Machine-learning estimates, not calculations

Compound, Theory, Remark, Work of separation W_sep [J/m2]
hexagonal PtSn(10-10)/triclinic Nb2Se9(001) interface, ML-estimated r2SCAN+rVV10, this method failed a lab check: work of separation, 0.51
cubic CoSi2(110)/orthorhombic CaPtO3(110) interface, ML-estimated r2SCAN+rVV10, this method failed a lab check: work of separation, 3.49
Im-3m Nb(100) on P42/mnm Bi2MgO6(110), ML-estimated r2SCAN+rVV10, this method failed a lab check: work of separation, 8.16
Pm-3m TmTl(110) on P6422 TaSi2(10-10), ML-estimated r2SCAN+rVV10, -, 2.66
R-3m Y2C(0001) on P6/mmm YGa2(11-20), ML-estimated r2SCAN+rVV10, -, 2.32
cubic Au(100)/cubic SrF2(110) interface, ML-estimated r2SCAN+rVV10, this method failed a lab check: work of separation, 0.52
Pb(111) on HfSiO4(100) (zircon structure), ML-estimated r2SCAN+rVV10, this method failed a lab check: a work of adhesion's change between two substrates, 0.39
I4/mcm SrS2(001) on F-43m SiC(100), ML-estimated r2SCAN+rVV10, -, 3.87